ML estimates for materials that may not exist (not simulated directly).

ML-r2SCAN+rVV10 run on zinc(0001) on top of lanthanum indate (001) (remark: this method failed a lab check) finished: contact angle = 48 °